A fitted model's guesses for possibly hypothetical materials (not calculations):

formula	symmetry	case	theory	result
Ge5O2(PaO4)2	Cmm2	at 300 K	ML-DFT (r2SCAN)	lattice contribution to thermal conductivity in the isotopically pure limit 2.31 W/(m·K)
HfH2O	R3m, rhombohedral	-	ML-r2SCAN+rVV10	average lattice thermal conductivity κL at room temperature without isotope scattering (Boltzmann transport equation, r2SCAN) 31.5 W/(m·K)
NaScTe2	I-42d	-	ML-DFT (r2SCAN)	average lattice thermal conductivity κL at room temperature without isotope scattering (Boltzmann transport equation, r2SCAN) 0.87 W/(m·K)
CaCdSbI	R-3m, rhombohedral	-	ML-r2SCAN+rVV10	average lattice thermal conductivity κL at room temperature without isotope scattering (Boltzmann transport equation, r2SCAN) 1.32 W/(m·K)
zinc thorium selenide Zn3ThSe7	Imm2, orthorhombic	-	ML-r2SCAN+rVV10	average lattice thermal conductivity κL at room temperature without isotope scattering (Boltzmann transport equation, r2SCAN) 2.02 W/(m·K)
zirconium titanium zinc selenide ZrTiZn4Se8	I-4, tetragonal	-	ML-r2SCAN+rVV10	average lattice thermal conductivity κL at room temperature without isotope scattering (Boltzmann transport equation, r2SCAN) 2.66 W/(m·K)
thallium tin fluoride TlSn2F5	P3, trigonal	T = 300 K	ML-DFT (r2SCAN)	lattice contribution to thermal conductivity in the isotopically pure limit 0.56 W/(m·K)
AgFe3O5	Cmcm	at 300 K	ML-r2SCAN+U	lattice contribution to thermal conductivity in the isotopically pure limit 4.1 W/(m·K)
Sn(CO3)2 (tin(IV) carbonate)	Pa-3, cubic	temperature: 300	ML-DFT (r2SCAN)	average lattice thermal conductivity κL at room temperature without isotope scattering (Boltzmann transport equation, r2SCAN) 1.68 W/(m·K)
sodium aluminum indium silicide Na3Al2InSi11	P6_3mc, hexagonal	temperature: 300	ML-r2SCAN+rVV10	average lattice thermal conductivity κL at room temperature without isotope scattering (Boltzmann transport equation, r2SCAN) 3.6 W/(m·K)
LaBO3	Pnma	-	ML-DFT (r2SCAN)	average lattice thermal conductivity κL at room temperature without isotope scattering (Boltzmann transport equation, r2SCAN) 4.1 W/(m·K)
CaGe2O5	Cmcm, orthorhombic	-	ML-DFT (r2SCAN)	average lattice thermal conductivity κL at room temperature without isotope scattering (Boltzmann transport equation, r2SCAN) 3.6 W/(m·K)
rubidium silver tantalum sulfide Rb2AgTaS4	Fddd, orthorhombic	T = 300 K	ML-r2SCAN+rVV10	lattice contribution to thermal conductivity in the isotopically pure limit 0.48 W/(m·K)
Zn21Hg8Te29S3	R3, rhombohedral	-	ML-r2SCAN+rVV10	average lattice thermal conductivity κL at room temperature without isotope scattering (Boltzmann transport equation, r2SCAN) 1.18 W/(m·K)
Mn2BeTeSe2	Imm2, orthorhombic	temperature: 300	ML-r2SCAN+rVV10	average lattice thermal conductivity κL at room temperature without isotope scattering (Boltzmann transport equation, r2SCAN) 10.0 W/(m·K)
calcium rhenium boride CaReB4	Pbam, orthorhombic	temperature: 300	ML-DFT (r2SCAN)	average lattice thermal conductivity κL at room temperature without isotope scattering (Boltzmann transport equation, r2SCAN) 39 W/(m·K)